Crystal	Theory	Remark	Ideal work of separation [J/m²]
Im-3m Mo(100) on Fd-3m ZnCr2O4(100)	ML-r²SCAN+rVV10	this method failed a lab check	3.22
P-3m1 MgI2(0001) on Im-3m Cr(110), fit 2	ML-r²SCAN+rVV10	this method failed a lab check	0.73
ZnGeN2(100) covered by SrS(100)	ML-r²SCAN+rVV10	this method failed a lab check	0.96
Bi4Se3(0001) covered by Ti5Si3(10-10)	ML-r²SCAN+rVV10	this method failed a lab check	2.69